Compound, Space group, System, Functional, Remark, Result
Rh2Pd3, R-3m, (01-18) surface, ML-r²SCAN, -, DFT-r2SCAN adsorption energy of atomic sulfur -2.3 eV
"gallium-silicon-selenium glass (17 at.% Ga, 7 at.% Si and 76 at.% Se)", -, -, ML-r²SCAN, a learned potential made the glass, static dielectric constant 10
film of crystalline HfTaC2 on hafnium oxide, -, -, ML-r²SCAN, a learned potential made the glass, unrelaxed work of separation 2.0 J/m^2
(001)-oriented LaN surface, "C2/m, no. 12", from the bulk band edges, ML-r²SCAN, -, ionisation energy 2.4 eV